# Approximate values from a learned model for materials that may not exist

Task: estimate the ML-r2SCAN result for Th4AuN (space group Cmcm).
Answer: wavelength (dip in reflectance) 584 nm

Task: estimate the ML-r2SCAN result for Al2Cr3Co2Ag2Ge2 (space group R-3m).
Answer: wavelength (dip in reflectance) 496 nm

Task: estimate the ML-r2SCAN result for ScBi16Ir6Au (space group R-3).
Answer: wavelength (dip in reflectance) 485 nm

Task: estimate the ML-r2SCAN result for Co3Ir (space group Pmmm).
Answer: wavelength (dip in reflectance) 505 nm

Task: estimate the ML-r2SCAN result for La2PdGa (space group P4/mmm).
Answer: wavelength (dip in reflectance) 579 nm

Task: estimate the ML-r2SCAN result for Mg6NSn5 (space group P-3m1).
Answer: wavelength (dip in reflectance) 516 nm

Q: What does ML-r2SCAN give for Cu3Sb (space group Cmcm)?
A: The wavelength (dip in reflectance) is 561 nm.

Q: What does ML-r2SCAN give for Mg2CuAu8 (space group Immm)?
A: The wavelength (dip in reflectance) is 445 nm.

Task: estimate the ML-r2SCAN result for LuMg7Au4 (space group P42).
Answer: wavelength (dip in reflectance) 622 nm

Task: estimate the ML-r2SCAN result for Mo2RuAl4B2 (space group Pmmm).
Answer: wavelength (dip in reflectance) 568 nm

Q: What does ML-r2SCAN give for Hf4Te3O3 (space group P21/m)?
A: The wavelength (dip in reflectance) is 561 nm.

Q: What does ML-r2SCAN give for Pd3Cu4Pt (space group R-3m)?
A: The wavelength (dip in reflectance) is 496 nm.

Task: estimate the ML-r2SCAN result for La3AgAl3 (space group C2/m).
Answer: wavelength (dip in reflectance) 673 nm

Q: What does ML-r2SCAN+rVV10 give for SrAlSb2 (space group I4/mmm)?
A: The wavelength (dip in reflectance) is 675 nm.

Task: estimate the ML-r2SCAN result for Mg2GaSn (space group P4/mmm).
Answer: wavelength (dip in reflectance) 679 nm

Task: estimate the ML-r2SCAN result for SrTiRuP2 (space group I-4m2).
Answer: wavelength (dip in reflectance) 541 nm